Calculated results with some random noise added

Formula; Symmetry; System; Method; Remark; Result
bulk 2H-tungsten disulfide; -; interstitial Mo (Mo_i) diffusion, neutral; approximate r2SCAN; "r2SCAN's barrier changed by -0.24 eV from the smaller supercell to the larger, so it may not be converged in the cell's size; In r2SCAN, at the lowest form or the saddle, the supercell's whole layers have slid past each other by 0.3 Å, which one atom in a real crystal can't cause, so the real barrier may differ"; migration barrier (within the (0 0 1) plane) 0.12 eV
cuprite cuprous oxide; -; interstitial Al (Al_i) diffusion, +1 charge state; approximate r2SCAN; "The r2SCAN search in the smaller supercell gave a path whose top lies 0.6 eV above this path's highest saddle in that same cell; r2SCAN's barrier changed by +0.35 eV from the smaller supercell to the larger, so it may not be converged in the cell's size; In r2SCAN a form with the displaced host atom further from the guest, or the host further rearranged, lies up to 0.2 eV below the lowest compact form"; migration barrier (in all three dimensions) 0.87 eV
fcc nickel; -; Mg–vacancy pair moving on the Ni sublattice; approximate r2SCAN; -; migration barrier (in all three dimensions) 1.12 eV
bixbyite yttrium oxide; -; interstitial Ge (Ge_i) diffusion, +4 charge state; approximate HSE06; -; migration barrier (in all three dimensions) 1.93 eV
wurtzite zinc oxide; -; interstitial Cr (Cr_i) diffusion, +3 charge state, unpaired electrons: 3; approximate HSE06; -; migration barrier (within the (0 0 1) plane) 1.35 eV
rock-salt magnesium oxide; -; interstitial S (S_i) diffusion, neutral; approximate HSE06; -; migration barrier (in all three dimensions) 1.66 eV
zinc-blende gallium antimonide; -; interstitial W (W_i) diffusion, neutral; approximate r2SCAN; "At the highest saddle the closed shell isn't the lowest electronic state; If the spin changes on the way, to 2 unpaired electrons, the barrier in r2SCAN in the smaller cell could be as low as 1.24 eV; In r2SCAN, in the smaller cell, this record's own spin lies at only 1.50 eV at the highest saddle of the path with 2 unpaired electrons; If the spin changes on the way, to 4 unpaired electrons, the barrier in HSE06 could be as low as 1.10 eV"; migration barrier (in all three dimensions) 1.66 eV
CdTe; F-43m; Br migration by the interstitial mechanism, zinc-blende, charge +1; approximate r2SCAN; -; migration barrier (in all three dimensions) 0.71 eV
fcc copper; -; W–vacancy pair moving on the Cu sublattice; approximate r2SCAN; -; migration barrier (in all three dimensions) 1.14 eV
zinc-blende boron arsenide; -; interstitial Cl (Cl_i) diffusion, -1 charge state; approximate r2SCAN; -; migration barrier (in all three dimensions) 1.28 eV
garnet YAG; -; interstitial Ga (Ga_i) diffusion, +3 charge state; approximate HSE06; -; migration barrier (in all three dimensions) 1.06 eV
rock-salt titanium nitride; -; Ni–vacancy pair moving on the Ti sublattice; approximate r2SCAN; -; migration barrier (in all three dimensions) 2.63 eV
hexagonal lanthanum oxide; -; interstitial Co (Co_i) diffusion, neutral, unpaired electrons: 1; approximate r2SCAN; -; migration barrier (within the (0 0 1) plane) 0.38 eV
diamond-cubic silicon; -; interstitial vanadium diffusion, neutral, unpaired electrons: 1; approximate HSE06; "If the spin changes on the way, to 5 unpaired electrons, the barrier in r2SCAN could be as low as 1.18 eV; In HSE06 the form with 5 unpaired electrons is 0.09 eV lower, and its own barrier is 1.00 eV; If the spin changes on the way, to 3 unpaired electrons, the barrier in r2SCAN could be as low as 1.38 eV; If the spin changes on the way, to 3 unpaired electrons, the barrier in HSE06 could be as low as 1.12 eV"; migration barrier (in all three dimensions) 1.62 eV
monoclinic hafnium oxide; -; Ti–vacancy pair moving on the Hf sublattice, -4 charge state; approximate r2SCAN; -; migration barrier (along [0 0 1]) 2.53 eV
zinc-blende boron nitride; -; interstitial Mg (Mg_i) diffusion, +2 charge state; approximate HSE06; -; migration barrier (in all three dimensions) 1.15 eV